A fitted model's guesses for real and hypothetical materials.

Compound	Symmetry	Case	Theory	Remark	Result
ScSrBa2O6	C2/m	-	ML-DFT-r2SCAN	-	E_f -2.77 eV per atom
1L PtSe2 in contact with TiN(100)	-	-	ML-r2SCAN+rVV10 with HSE06 band edges	this method failed a lab check	n-type SBH 0.49 eV
C11H16BNO4	P21	(10-1) face, from the bulk band edges	ML-DFT-HSE06	-	VBM depth below vacuum 6.39 eV
InRhTb	P-62m	(10-10) face	ML-DFT-r2SCAN	-	surface formation energy 1.31 J/m²
Cd2CaCs3B3Br18	Cmce	-	ML-r2SCAN+rVV10	-	electron band mass 0.67 m0
Ta3Nb5Te16	Cmm2	(010) surface	ML-DFT-r2SCAN	-	surface formation energy 0.07 J/m²
tin (Sn)	Fd-3m	Ge as a dilute alloying solute	ML-DFT-r2SCAN	-	ΔH_sol (elemental solute reference) 0.32 eV
Pt3NbCa2Si4	P-4m2	-	ML-DFT-r2SCAN	-	room-temperature resistivity 47 μΩ·cm
SrCa2Ni	C2/m	-	ML-DFT-r2SCAN	-	bulk modulus B 18.7 GPa
amorphous Ge38Sb10Si4S48	-	-	ML-r2SCAN+rVV10	a learned potential made the glass	elastic modulus (E) 31.6 GPa
InP0.25As0.75/In0.6875Al0.125Ga0.1875As0.75Sb0.25 heterostructure, coherently strained to (001)-oriented GaAs	-	-	ML-HSE06+SOC	this method failed a lab check	conduction band offset (In0.6875Al0.125Ga0.1875As0.75Sb0.25 relative to InAs0.75P0.25) 0.22 eV
AlHgCsSe3	P21/c	-	ML-DFT-r2SCAN	-	ion-clamped dielectric constant (r²SCAN) 4.82
Pb2Mg2BaRb3	Pm	-	ML-DFT-r2SCAN	-	estimated energy gap 0.00 eV
ordered In0.25Al0.75N	P3m1	Hf on the Al site	ML-DFT-HSE06	further charges may be stable	(0/1-) level relative to the valence band maximum 3.21 eV
Ir5Cr	Cm	-	ML-DFT-r2SCAN	-	plasma energy 4.96 eV
BaYSc3Ir5AuS10	Pc	-	ML-r2SCAN+rVV10	-	E_f -1.34 eV per atom
AuSc2B3	P-3m1	-	ML-DFT-r2SCAN	-	bulk modulus B 159 GPa
LuSn on amorphous ZrO2	-	-	ML-DFT-r2SCAN	a learned potential made the glass; this method failed a lab check	EWF 3.56 eV
Pd3Fe3Ta2	Pmmm	(011) face	ML-RPBE	-	RPBE E_ad(OH) -1.27 eV
HgNiV8Nb4O21	C2/c	-	ML-DFT-r2SCAN	-	directionally averaged lattice thermal conductivity κ_l at 300 K for a monoisotopic composition (Peierls–Boltzmann equation, r2SCAN) 5.0 W/(m K)
Ga9V2Pt3	Immm	neutral vacant Pt site, Pt-rich	ML-DFT-r2SCAN	-	formation enthalpy 1.98 eV
Re(0001) on a KBr(001) substrate	-	-	ML-r2SCAN+rVV10 with HSE06 band edges	-	n-type SBH 2.25 eV
Ta3C2S	R3m	(11-20) face	ML-DFT-r2SCAN	-	surface formation energy 1.84 J/m²
ZnTiTa2	Fm-3m	-	ML-DFT-r2SCAN	-	E_f 0.05 eV per atom
AlMgCaNaS4	Pc	-	ML-r2SCAN+rVV10	-	bulk modulus B 47.0 GPa
RuAl(110) on a TiO2-terminated BaTiO3(001) substrate	-	-	ML-r2SCAN+rVV10 with HSE06 band edges	-	n-type SBH 0.11 eV
HgHfF6	R-3	-	ML-DFT-r2SCAN	-	effective hole mass 2.51 m0
In6Sc2Y	P6/mmm	-	ML-DFT-r2SCAN	-	bulk modulus B 65 GPa
In3Lu3Cd2Ba4O18	Cm	-	ML-DFT-r2SCAN	without LO-TO splitting	highest Γ-point phonon frequency 821 cm^-1
TiY2CaO6	R3	vacant Y site	ML-r2SCAN with HSE06 band edges	further charges may be stable	(1+/0) level relative to the valence band maximum 1.30 eV
Cr6WO12	R-3	(11-20) surface	ML-DFT-r2SCAN	-	surface formation energy 1.61 J/m²
crystalline NbHfC2 electrode on Al2O3	-	-	ML-DFT-r2SCAN	a learned potential made the glass	work of adhesion W_ad for rigid separation 1.36 J/m²